# Learned estimates of DFT results for real and hypothetical materials (not calculations)

formula  functional  remark  density [g cm⁻³]
amorphous (HfO₂)₀.₅₇₃(Ta₂O₅)₀.₂₂(TiO₂)₀.₂₀₇  ML-r²SCAN+rVV10  a learned potential made the glass  7.97
amorphous (GeO₂)₀.₈₅₇(In₂O₃)₀.₁₄₃  ML-r²SCAN+rVV10  a learned potential made the glass  4.71
amorphous Ge₄₈As₂₂Sb₄Se₂₆ (at.%)  ML-r²SCAN+rVV10  a learned potential made the glass  4.99
amorphous (HfO₂)₀.₄₈₈(Al₂O₃)₀.₂₂(SiO₂)₀.₂₉₃  ML-r²SCAN+rVV10  a learned potential made the glass  5.70
amorphous (B₂O₃)₀.₃₄(TiO₂)₀.₅₈₂(Al₂O₃)₀.₀₇₈  ML-r²SCAN+rVV10  a learned potential made the glass  2.90
amorphous (Ta₂O₅)₀.₃₆₉(La₂O₃)₀.₁₆₉(BaO)₀.₂₄₆(TeO₂)₀.₂₁₅  ML-r²SCAN+rVV10  a learned potential made the glass  6.78
amorphous La₀.₈₈Al₀.₁₂O₀.₅₃N₀.₆₅  ML-r²SCAN+rVV10  a learned potential made the glass  5.92
amorphous Ge₁₃Si₁₀As₁₂Se₆₅ (at.%)  ML-r²SCAN+rVV10  a learned potential made the glass  3.91